Surrogate-model predictions.

When the ScRhO3(001) surface in Pnma, No. 62 (from the bulk band edges) is calculated with ML-HSE06, the ionization potential (IP) is 5.8 eV.
We ran ML-HSE06 on the Bi3InS6(130) surface in Cmc21, No. 36 (from the bulk band edges) and found that its ionization potential (IP) is 6.2 eV.
When the C11H15N5O6(211) surface in P21, No. 4 (from the bulk band edges) is calculated with ML-r2SCAN, the ionization potential (IP) is 6.1 eV.
When the (10-14) surface of K4CaCl6 in R-3c (from the bulk band edges) is calculated with ML-HSE06, the ionization potential (IP) is 7.1 eV.
We ran ML-r2SCAN on the Ra3SrSi2O8(0001) surface in P-3m1, No. 164 (from the bulk band edges) and found that its ionization potential (IP) is 4.1 eV.
We ran ML-r2SCAN on the SrY2Si2O7F2(10-3) surface in P-1, No. 2 (from the bulk band edges) and found that its ionization potential (IP) is 7.3 eV.
When the sodium cobalt oxide(11-20) surface in P63/mmc, No. 194 (from the bulk band edges) is calculated with ML-r2SCAN+U, the ionization potential (IP) is 4.8 eV.
When the NaCaMnO4(011) surface in Cmcm, No. 63 (from the bulk band edges) is calculated with ML-HSE06, the ionization potential (IP) is 6.0 eV.
When the SbTbSe3(010) surface in Pnma, No. 62 (from the bulk band edges) is calculated with ML-r2SCAN+rVV10 (remark: 4f levels left out), the ionization potential (IP) is 5.4 eV.
When the WSiSe4(10-1) surface in C2/c, No. 15 (from the bulk band edges) is calculated with ML-r2SCAN+rVV10, the ionization potential (IP) is 5.2 eV.
When the (001) surface of HgAg2GeS4 in I-42m (from the bulk band edges) is calculated with ML-HSE06, the ionization potential (IP) is 5.7 eV.
We ran ML-HSE06 on the (-111) surface of MgWMo2Se6 in P1 (from the bulk band edges) and found that its ionization potential (IP) is 5.3 eV.
When the Fe3P2N4O18(301) surface in P21, No. 4 (from the bulk band edges) is calculated with ML-r2SCAN+U, the ionization potential (IP) is 7.6 eV.
When the (102) surface of Sr2CuBr6 in I4/mmm (from the bulk band edges) is calculated with ML-HSE06, the ionization potential (IP) is 7.1 eV.
We ran ML-HSE06 on the Sr2AsF(02-21) surface in R-3m, No. 166 (from the bulk band edges) and found that its ionization potential (IP) is 3.3 eV.
We ran ML-r2SCAN on the Y7ScO12(21-1) surface in C2/c, No. 15 (from the bulk band edges) and found that its ionization potential (IP) is 6.2 eV.